amorphous Te₀.₅₆Ge₀.₂₆Ga₀.₁₈ was studied in ML-DFT-HSE06 (remark: a learned potential made the glass), where its estimated gap without tail states equals 1.43 eV. amorphous Al52Si45Ti3 oxynitride with 32% N was studied in ML-DFT-HSE06 (remark: a learned potential made the glass), where its estimated gap with tail states equals 3.71 eV. Within ML-DFT-HSE06, amorphous La₀.₃₉Al₀.₃₆Si₀.₂₅O₁.₆₃ (remark: a learned potential made the glass) is found to have an estimated gap with tail states of 5.48 eV. Within ML-r2SCAN+D3, amorphous Te₀.₇₂Ge₀.₁₃Si₀.₁Ga₀.₀₅ (remark: a learned potential made the glass) is found to have an estimated gap without tail states of 1.01 eV.